Estimated by a model fitted to DFT

| formula | space group | case | functional | remark | result |
|---|---|---|---|---|---|
| anatase TiO2 | - | Zn at a Ti site beside Sn replacing a Ti atom | surrogate HSE06 | - | binding energy of the -2 complex 0.04 eV |
| w-AlN | - | substitutional Sn on the Al site and a vacancy left by a missing Al atom side by side | ML-estimated HSE06 | shallow levels aren't counted | -1/-2 charge-state transition energy above the VBM 2.4 eV |
| romarchite (SnO) | - | Al on the Sn sublattice paired with the Si-on-Sn substitution at nearest-neighbour distance | ML-predicted HSE06 | shallow levels aren't counted | transition level above valence band (0/-1) 0.37 eV |
| beta-Ga2O3 | C2/m | vacant O site beside Na at a Ga site | ML-estimated HSE06 | - | binding energy of the +1 complex 1.87 eV |
| InGaZnO4 | P2/m | complex of Hf substituting for Zn and a Zr atom occupying a Zn site, an ordered alloy | ML-estimated HSE06 | shallow levels aren't counted | E(+4/+3) − E_VBM 2.79 eV |
| zinc-blende SiGe | - | Be_Si-V_Ge pair, an ordered alloy | ML-HSE06 | shallow levels aren't counted | E(-1/-2) − E_VBM 0.39 eV |
| monoclinic ZrO2 | - | nearest-neighbour configuration of the Cl interstitial and substitutional S on the O site | ML-estimated HSE06 | - | binding energy of the pair in charge state +3 0.63 eV |
| GeO2 | - | interstitial W atom carrying total charge +4, rutile | ML-r2SCAN | - | hopping barrier for long-range diffusion 1.99 eV |
| CaF2 | Fm-3m | nearest-neighbour pair of Zn on the Ca sublattice and Zr at a site normally held by Ca | ML-estimated HSE06 | - | charge-conserving binding energy for Zn_Ca(-2) + Zr_Ca(0) → Zn_Ca–Zr_Ca(-2) 0.73 eV |
| α-Al2O3 | - | Cu_i defect adjacent to a single Co interstitial | ML-estimated HSE06 | - | binding energy evaluated at the conduction band's bottom 0.81 eV |
| TiN | - | vacancy-assisted Ba on Ti sites (with V_Ti), rock-salt | ML-r2SCAN | - | rate-limiting migration barrier 4.08 eV |
| cubic BN | - | nearest-neighbour pair of S at a site normally held by N and Ga at a site normally held by B | ML-estimated HSE06 | shallow levels aren't counted | ε(+1/0) referenced to the valence band edge 4.34 eV |
| germanium | - | Ta atom at an interstitial site, q = +1 | ML-predicted r2SCAN | - | migration barrier 1.57 eV |
| 4H-SiC | - | Bi on Si's site next to F on C's site | ML-estimated HSE06 | - | complex binding energy for total charge -1 2.51 eV |
| monoclinic HfO2 | - | complex of a single Be atom replacing Hf and N on the O sublattice at nearest-neighbour separation | surrogate HSE06 | - | binding energy for all-neutral constituents 3.31 eV |
| alpha-quartz SiO2 | P3221 | complex of the Si vacancy and H at an interstitial site at nearest-neighbour separation | surrogate HSE06 | shallow levels aren't counted | energy of the 0/-1 transition above the valence band top 3.12 eV |
| rhombohedral LaAlO3 | - | extra, interstitial iron atom beside carbon substituting for lanthanum | ML-HSE06 | shallow levels aren't counted | thermodynamic charge transition level (-1/-2) from the valence band 4.07 eV |
| zircon-type ZrSiO4 | - | nearest-neighbour pair of a single Na interstitial and the La_Zr substitutional defect | ML-predicted HSE06 | shallow levels aren't counted | transition level above valence band (0/-2) 6.15 eV |
| zinc-blende InP | F-43m | N substituting for P next to an extra, interstitial Ni atom | ML-predicted HSE06 | shallow levels aren't counted | thermodynamic charge transition level (+2/+1) from the valence band 0.18 eV |
| diamond cubic Si | Fd-3m, #227 | Ag on a lattice site next to a vanadium interstitial defect | surrogate hybrid DFT (HSE06) | - | association energy (EF at midgap, isolated defects minus complex) 1.63 eV |
| GaAs | F-43m | Nb migration by the vacancy mechanism, zinc-blende, on Ga's site, paired with a vacancy of Ga, charge -1 | ML-predicted r2SCAN | - | diffusion barrier 2.06 eV |
| diamond | - | Sb interstitial in charge state +1 | ML-r2SCAN | - | migration barrier 5.73 eV |
| wurtzite ZnO | - | Sr_Zn substitution paired with a V_O vacancy | estimated HSE06 | - | binding energy of the complex formed via Sr_Zn(0) + v_O(+2) → Sr_Zn–v_O(+2) 0.48 eV |
| hafnon, HfSiO4 | - | Hf monovacancy adjacent to substitutional Y on the Hf site | ML-HSE06 | - | fixed-charge binding energy (q = -5) -1.12 eV |